1. Ti2AgGa3 (space group Imm2): ML-r2SCAN formation enthalpy -0.33 eV atom⁻¹
2. amorphous S72Sn19Al9 oxide: ML-r²SCAN+rVV10 (remark: a learned potential made the glass) formation energy -1.87 eV atom⁻¹
3. (Sr,Li)O_x-inserted amorphous SiO2/HfO2 (inserted cations: 50% Sr, 50% Li): ML-r2SCAN (remark: a learned potential made the glass; this method failed a lab check; the HfO2 is largely crystalline) V_t shift -1.055 V
4. a-Nd0.7Si0.3O1.65 gate dielectric on single-layer tungsten disulfide: ML-r²SCAN with hybrid band edges (remark: a learned potential made the glass; this method failed a lab check; 4f levels left out) CBO (insulator relative to the semiconductor) 3.15 eV
5. glassy zirconium-molybdenum-silicon (66 at.% Zr, 19 at.% Mo and 15 at.% Si): ML-r2SCAN (remark: a learned potential made the glass) density 6.77 g/cc
6. film of Ni2In3 on AlGaAs2 (001): ML-r²SCAN with HSE06 band edges (remark: this method failed a lab check) φ_Bn 0.99 eV
7. Ca2RuSnSi2O10 (space group C2/c), at 300 K: ML-r2SCAN lattice thermal conductivity κ_l in the absence of isotopic disorder 2.83 W/m-K
8. NiRh5Se8 (space group F-43m): ML-r2SCAN ħω_p 2.25 eV